# Machine-learning estimates for possibly hypothetical materials (not simulated directly)

Crystal	Theory	Interfacial energy [J/m^2]
Pd3Sn/CdS(10-10) stack	ML-r2SCAN	0.88
YRh2 on Ga2AsSb(110)	ML-r2SCAN	0.10
Y2In/c-BN(001) stack	ML-r2SCAN	2.11
MoN/diamond(001) stack	ML-r2SCAN	0.99
Nb2AlC/F-terminated diamond(001) stack	ML-r2SCAN	-2.26
Ca/ZnO(000-1) stack	ML-r2SCAN	-6.74
YGa2/β-Ga2O3(-201) stack	ML-r2SCAN	-1.40
ScPt/AlGaN2(000-1) stack	ML-r2SCAN	0.61
NbRh3 on GaP(001)	ML-r2SCAN	0.29
Rh2Sn/InP(001) stack	ML-r2SCAN	0.28
V2H/diamond(111) stack	ML-r2SCAN	2.53
NbB2/SiGe(110) stack	ML-r2SCAN	1.24
Hf5Ga3 on InGaP2(001)	ML-r2SCAN	-0.42
TaGe2/Cd2SeTe(001) stack	ML-r2SCAN	1.17
Ti3Ir/Ge(001) stack	ML-r2SCAN	0.20
PdTe2/Ga2AsSb(001) stack	ML-r2SCAN	0.49
Rh2Si/3C-SiC(110) stack	ML-r2SCAN	1.80
CuS2 on AlGaN2(10-10)	ML-r2SCAN	1.24
TiCu2Al on β-Ga2O3(-201)	ML-r2SCAN	-1.77
Ni2Ga3 on Ga2AsSb(001)	ML-r2SCAN	1.01
ErPt3/BP(001) stack	ML-r2SCAN	0.90
ErPt3/Ga2AsP(110) stack	ML-r2SCAN	0.36
TaSn2 on β-Ga2O3(-201)	ML-r2SCAN	0.15
Hf2Ga on AlGaAs2(110)	ML-r2SCAN	0.49